Machine-learning estimates, not calculations

Crystal, Theory, Remark, Work of separation [J/m²]
Ga(010) on CaCO3(10−14) (calcite structure), estimated r2SCAN+rVV10, this method failed a lab check: a work of adhesion's change between two substrates, 0.48